Estimates from a network trained on simulations for materials that may not exist (not calculations).

| Compound | Space group | System | Functional | Remark | Result |
|---|---|---|---|---|---|
| Ba2Sr3Ca5Pb5O20 | P2/m | - | ML-DFT (r2SCAN) | - | estimated band gap 1.4 eV |
| TiPdGe/Si(001) stack, with interfacial S | - | - | ML-r2SCAN with HSE06 band edges | this method failed a lab check | φBn 0.4 eV |
| two-layer Ta2S3 slab | - | - | ML-r2SCAN+rVV10 | this method failed a lab check | work of adhesion 0.37 J m-2 |
| CaAl | Cmcm | Ca and Al on each other's sites, charge: 0 | ML-DFT (r2SCAN) | - | site-exchange energy for two neighboring atoms 2.1 eV |
| two-layer TaSe2 slab | - | - | ML-r2SCAN+rVV10 | this method failed a lab check | work of adhesion 0.36 J m-2 |
| C11H12O7S | No. 11 | - | ML-hybrid DFT (HSE06) | - | estimated band gap 4.5 eV |
| monolayer Bi2Se3 on Mg(10-10) | - | - | ML-r2SCAN+rVV10 | - | rigid work of separation 1.9 J m-2 |
| Ge1 O6 Ru1 Ti1 | No. 20 | - | ML-r2SCAN+rVV10 | - | compression modulus 254 GPa |
| CoW2 | Fddd | - | ML-DFT (r2SCAN) | - | formation energy 0.1 eV/atom |
| C15H12O2S | No. 2 | - | ML-hybrid DFT (HSE06) | - | estimated band gap 3.5 eV |
| GeO2 | Fdd2 | Rh on Ge's site | ML-r2SCAN with HSE06 band edges | further charges may be stable | donor level (+/0) above Ev 2.1 eV |
| amorphous Co–Zr–B (54 at.% Co, 4 at.% Zr and 42 at.% B) | - | - | ML-DFT (r2SCAN) | a learned potential made the glass; the modulus is about 15% above a fully relaxed glass's | Young's modulus E 224 GPa |
| C12 Hf10 Nb1 Ta1 | No. 123 | (110) face | ML-DFT (r2SCAN) | - | vacuum work function 3.7 eV |
| amorphous Si62La31Ti7 oxide | - | - | ML-DFT (r2SCAN) | a learned potential made the glass | formation energy E_f -3.2 eV/atom |
| Li7Tl8InF34 | Cmmm | - | ML-hybrid DFT (HSE06) | - | estimated band gap 4.2 eV |
| Ca2 Fe1 P3 Pt1 Ru4 | No. 119 | (112) face | ML-DFT (r2SCAN) | - | vacuum work function 4.1 eV |
| ZrSe2 monolayer supported on Ni(100) | - | - | ML-r2SCAN+rVV10 | - | rigid work of separation 1.6 J m-2 |
| C4 Cu3 Mg2 Zn1 | No. 115 | - | ML-DFT (r2SCAN) | - | Drude plasma energy ħΩ_p 4.7 eV |
| Au1 Ba2 Ga6 Li3 O12 | No. 12 | - | ML-DFT (r2SCAN) | - | modulus of elasticity in shear 41 GPa |
| Ca3IrSi3 | Cmcm | - | ML-DFT (r2SCAN) | - | formation energy -0.7 eV/atom |
| B1 P1 Ru2 Sr1 | No. 107 | (114) face | ML-r2SCAN+rVV10 | - | vacuum work function 3.6 eV |
| bcc Mo(110) covered by trigonal MgI2(0001) | - | - | ML-r2SCAN+rVV10 | this method failed a lab check | interfacial work of separation 0.7 J m-2 |
| CaNi4Ag | F-43m | Ni migration by the vacancy mechanism, path: the easiest | ML-r2SCAN on a learned potential's paths | - | Em 0.9 eV |
| Cu1 Mo3 | No. 12 | - | ML-DFT (r2SCAN) | - | Drude plasma energy ħΩ_p 5.4 eV |
| Ba4 Ca4 Sn1 | No. 139 | (001) face | ML-DFT (r2SCAN) | - | vacuum work function 2.4 eV |
| ReB2/InAlAs2(001) stack | - | - | ML-r2SCAN with HSE06 band edges | this method failed a lab check | φBn 0.5 eV |
| cubic Mg2Ge(110)/rhombohedral SrCN2(11-20) | - | - | ML-r2SCAN+rVV10 with HSE06 band edges | - | Ev(film) - Ev(substrate) 3.1 eV |
| Fm-3m Ir(100) on Pm-3m YAg(110), fit 2 | - | - | ML-r2SCAN+rVV10 | this method failed a lab check | interfacial work of separation 4.6 J m-2 |
| Ac1 Be1 Ge1 N3 | No. 9 | V_N | ML-hybrid DFT (HSE06) | further charges may be stable | donor level (+/0) above Ev 2.8 eV |
| amorphous Zr86La14 oxide | - | - | ML-r2SCAN+rVV10 | a learned potential made the glass | mass density 5.6 g/cm³ |
| HgAuAlGeN4 | I-4 | - | ML-r2SCANh | - | formation energy 0.0 eV/atom |
| TiV5C3 | C2/m | (10-1) surface | ML-DFT (r2SCAN) | - | H adsorption energy (r2SCAN) -1.2 eV |